formula & space group & theory & lattice vibrational free energy at 600 K [meV/atom] \\
\hline
monoclinic AsDyO$_{4}$ & #14 & ML-r2SCAN & -43 \\
orthorhombic BaF$_{3}$H$_{3}$O & #58 & ML-r2SCAN+rVV10 & 27 \\
cubic F$_{6}$K$_{2}$Pd & #225 & ML-r2SCAN & -118 \\
orthorhombic Ag$_{3}$Al$_{3}$Br$_{20}$Rb$_{6}$Tl$_{2}$ & #72 & ML-r2SCAN+rVV10 & -263 \\